Estimated by a model fitted to DFT

| formula | theory | remark | W_sep [J/m^2] |
|---|---|---|---|
| P21/m ZrS3(001) on P21/c As2Se3(010) | surrogate r2SCAN+rVV10 | - | 0.26 |
| SrRuO3(010) (Pnma)/MgIn2S4(100) (Fd-3m) | surrogate r2SCAN+rVV10 | this method failed a lab check: work of separation | 1.2 |
| R-3m TlErS2(0001) on P4/nmm ThOTe(001) | surrogate r2SCAN+rVV10 | - | 0.19 |
| TbHg(110) (Pm-3m)/YbIn(111) (Pm-3m) | surrogate r2SCAN+rVV10 | - | 1.88 |
| P63/mmc Zr2InN(0001) on Fm-3m Li2Se(111) | surrogate r2SCAN+rVV10 | this method failed a lab check: work of separation | 0.8 |
| Pm-3m CoAl(100) on P-3m1 Sc2C(0001) | surrogate r2SCAN+rVV10 | - | 4.37 |
| Pnnm CuSe2(010) on I41/amd TiO2(101) | surrogate r2SCAN+rVV10 | this method failed a lab check: work of separation | 0.45 |
| Ta2Ni(110) (I4/mcm)/NbO(110) (Pm-3m) | surrogate r2SCAN+rVV10 | - | 4.15 |
| K(110) coating on Ta2C(01−12) | surrogate r2SCAN+rVV10 | this method has passed no lab check, and failed one on pairs that react | 1.05 |
| Fm-3m InTe(100) on Pnma GeS(100) | surrogate r2SCAN+rVV10 | this method failed a lab check: work of separation | 0.42 |
| K(110) coating on Y-terminated YB2(0001) | surrogate r2SCAN+rVV10 | this method has passed no lab check, and failed one on pairs that react | 0.58 |
| Cmcm ZrSi2(001) on Cmcm NbB(111) | surrogate r2SCAN+rVV10 | - | 3.81 |